Values estimated by a neural network for known or invented materials (not calculations):

We ran ML-DFT-r2SCAN on Nb$_{4}$Al$_{2}$O$_{13}$ (Pbcn) and found that its electronic permittivity by r2SCAN is 4.61.

We ran ML-r2SCAN+rVV10 with HSE06 band edges on palladium(001) on top of calcium oxide (001) and found that its electron barrier is 3.09 eV.

When SrHf$_{2}$O$_{5}$ (P1) is calculated with ML-DFT-HSE06, the estimated band gap is 5.14 eV.

When nickel monoaluminide/silicon(111) is calculated with ML-r2SCAN with HSE06 band edges (remark: this method failed a lab check), the electron barrier is 0.51 eV.